A fitted model's guesses for real and hypothetical materials (not calculations)

Compound; Functional; Remark; Valence offset (film less substrate) [eV]
Fm-3m LiH(100) on Pnma CaSnO3(010); ML-r2SCAN+rVV10 with HSE06 band edges; -; 1.44
BiNbO₄ (010) [Pnna]/Sr₃V₂O₈ (0001) [R-3m] heterojunction; ML-r2SCAN+rVV10 with HSE06 band edges; -; 0.27
Cu₂CdSnS₄ (001) [I-42m]/Ga₂O₃ (01-12) [R-3c] heterojunction; ML-r2SCAN+rVV10 with HSE06 band edges; -; 2.39
CdZnTe₂ (112) [P-4m2] [zincblende (110)]/CdSe (110) [F-43m] heterojunction; ML-r2SCAN+rVV10 with HSE06 band edges; -; 0.70
InVO₄ (011) [Cmcm]/BaTe (111) [Fm-3m] heterojunction; ML-r2SCAN+rVV10 with HSE06 band edges; -; -3.26
ZnS (110) [F-43m]/Ar (100) [Fm-3m] heterojunction; ML-r2SCAN+rVV10 with HSE06 band edges; -; 4.42
ZnS (110) [F-43m]/TaON (100) [P2₁/c] heterojunction; ML-r2SCAN+rVV10 with HSE06 band edges; -; 1.08
GeTe (11-20) [R3m]/ZnPtF₆ (01-12) [R-3] heterojunction; ML-r2SCAN+rVV10 with HSE06 band edges; -; 3.53
Ga₂O₃ (100) [C2/m]/Si₃Ge (110) [P-4m2] [diamond structure (100)] heterojunction; ML-r2SCAN+rVV10 with HSE06 band edges; -; -3.59
AlP (100) [F-43m]/BaF₂ (111) [Fm-3m] heterojunction; ML-r2SCAN+rVV10 with HSE06 band edges; -; 5.30
Fm-3m Li2S(111) on Pm-3m CsBr(100); ML-r2SCAN+rVV10 with HSE06 band edges; -; 1.62
SiO₂ (110) [I-42d]/RbAlF₄ (001) [P4/mbm] heterojunction; ML-r2SCAN+rVV10 with HSE06 band edges; -; -2.02
RbTmS₂ (10-14) [R-3m]/GeSe (100) [Pnma] heterojunction; ML-r2SCAN+rVV10 with HSE06 band edges; 4f levels left out; -1.07
SrH₂ (100) [Pnma]/AlF₃ (10-14) [R-3c] heterojunction; ML-r2SCAN+rVV10 with HSE06 band edges; -; 5.25
Cu₂MgSiS₄ (010) [Pmn2₁]/ZrO₂ (111) [Fm-3m] heterojunction, fit 2; ML-r2SCAN+rVV10 with HSE06 band edges; -; 2.40
TaBO₄ (100) [I4₁/amd]/La₂TiO₅ (001) [Pnma] heterojunction; ML-r2SCAN+rVV10 with HSE06 band edges; -; -0.43